crystal; space group; functional; second-order elastic constant C66 [GPa]
BeNiSiO4; P4122; ML-r2SCAN+U; 106
La6IrAg2; P21/c; ML-r²SCAN; 13
BaCaSnSe4; P21/m; ML-r2SCAN+rVV10; 14
silver nickel fluoride (Ag3Ni2F7); I4/mmm, #139; ML-r2SCAN+U; 16
Ba1 Ga4 La1 Sb1 Sr1; F222, #22; ML-r²SCAN; 35
intermetallic ScZrPd6; P4/mmm, #123; ML-r²SCAN; 99
gadolinium cobalt silicide (GdCo9Si2); I41/amd, #141; ML-r²SCAN; 77
molybdenum gallium germanide (MoGaGe); Fdd2, #43; ML-r²SCAN; 107